Surrogate-model predictions for known or invented materials (not simulated directly).

ML-r²SCAN+rVV10 predicts that Sr2GaGe4 [I41/amd] has an elastic constant (C13) of 31 GPa.
ML-r²SCAN gives intermetallic Ti₃V₂Al₃ [Immm] an elastic constant (C13) of 88 GPa.